Estimates, from a fitted model

For each compound: ML-estimated cell parameter c [ångströms]; ML-estimated Young's modulus [gigapascals]; ML-estimated characteristic Debye temperature [K]; ML-estimated bulk modulus B [GPa]
Lu3BO6 (R-3): 9.89 184 402 162
Rb5AgP2 (P63/mmc): 19.28 20.8 156 18.8
DyFeRh (P-62m, No. 189): 5.13 106 246 124
Yb8Eu3Sb5 (I4/mmm, No. 139): 11.22 61 179 38.6
Pr0.08Nd0.92ZnCuAs2 (P-3m1, No. 164): 7.78 105 292 72
Rb3Mo15S17 (P63/m): 7.20 55 235 39.0
Ba3Hg2 (P4/mbm): 8.41 24.0 122 19.7
CeFe4Ga8 (I4/mmm, No. 139): 5.82 152 342 112